{"formula": "LaBe2PS5", "sg": "Cm", "xc": "ML-DD-RSH-CAM", "predicted Eg [eV]": 3.0}